Machine-learning estimates, not calculations

Q: What does surrogate HSE06 give for As on the O sublattice in the first coordination shell of a vacancy left by a missing O atom in sinoite (Si2N2O)?
A: The binding energy (positive if they attract) (As_O(-1) + v_O(-1) → As_O–v_O(-2)) is 0.16 eV.

Q: What does estimated HSE06 give for a single Sc atom replacing Zn in the first coordination shell of an interstitial Mn atom in B4 ZnO?
A: The binding energy of the neutral pair is 0.21 eV.

Q: What does estimated HSE06 give for interstitial O adjacent to one Fe atom in an interstitial position in alpha-quartz SiO2 (P3221)?
A: The binding energy (Fermi level at the conduction band's bottom) is 0.57 eV.

Q: What does surrogate HSE06 give for Nb at a site normally held by Ga as a nearest neighbour of substitutional As on the Ga site in β-Ga2O3?
A: The binding energy associated with As_Ga(+2) + Nb_Ga(+2) → As_Ga–Nb_Ga(+4) is -1.18 eV.

Q: What does ML-estimated HSE06 give for an I atom occupying an O site next to a V_Hf vacancy in monoclinic HfO2?
A: The fixed-charge binding energy (q = +3) is 6.5 eV.

Task: estimate the surrogate HSE06 result for a complex of a single B atom replacing Al and the Sn_Al substitutional defect at nearest-neighbour separation in zinc-blende AlAs.
Answer: defect-pair binding energy for B_Al(0) + Sn_Al(+1) → B_Al–Sn_Al(+1) 0.07 eV

Task: estimate the ML-HSE06 result for an extra, interstitial Co atom paired with an O_i interstitial in diamond.
Answer: binding energy (positive if they attract) (between neutral defects) 1.6 eV

Task: estimate the surrogate HSE06 result for an extra Ni atom between lattice sites with Be on the Ti sublattice as its nearest neighbour in tetragonal SrTiO3 (I4/mcm).
Answer: reaction energy gain for Be_Ti(-2) + Ni_i(+1) → Be_Ti–Ni_i(-1) 0.8 eV